SiSe4 [I-42d]; ML-r²SCAN+rVV10; electron density of states mass: 1.58 m_e
La2Cu2BiSbBr2 [P3m1]; ML-r²SCAN+rVV10; electron density of states mass: 1.17 m_e
LiLuAs2S6 [C2/c]; ML-r²SCAN+rVV10; electron density of states mass: 2.12 m_e
KTlUO4 [Cmcm]; ML-r2SCAN; electron density of states mass: 23.7 m_e